{"compound": "Ca3NiPNO9", "space_group": "P-1", "method": "ML-r2SCAN+U", "pressure derivative of the band gap [meV/GPa]": -22}
{"compound": "BiSn(BO3)2", "space_group": "P-1", "method": "ML-r2SCAN+U", "pressure derivative of the band gap [meV/GPa]": -15}